Surrogate-model predictions

| compound | space group | system | functional | migration barrier [eV] |
|---|---|---|---|---|
| zircon-type HfSiO4 | - | interstitial Ar diffusion, neutral charge state | estimated HSE06 hybrid DFT | 0.18 |
| rock-salt TaC | - | vacancy-assisted diffusion of substitutional Zr on Ta sites | ML-predicted r2SCAN meta-GGA | 5.11 |
| YOF | R-3m | Sb migration by the interstitial mechanism, rhombohedral, charge +1 | estimated HSE06 hybrid DFT | 1.41 |
| bulk 2H-MoS2 | - | interstitial H diffusion, 1- charge state | surrogate r2SCAN meta-GGA | 0.67 |
| β-Ga2O3 | - | interstitial Fe diffusion, 4+ charge state | ML-HSE06 hybrid DFT | 0.88 |
| diamond-cubic C | - | vacancy-assisted diffusion of substitutional Co on C sites, 1+ charge state | ML-predicted r2SCAN meta-GGA | 6.89 |
| CoSi2 | Fm-3m | Na migration by the vacancy mechanism, fluorite-type, on Si's site, paired with a vacancy of Si | ML-predicted r2SCAN meta-GGA | 2.19 |
| AlN | - | vacancy-assisted diffusion of substitutional Cd on Al sites, 4- charge state | estimated HSE06 hybrid DFT | 2.45 |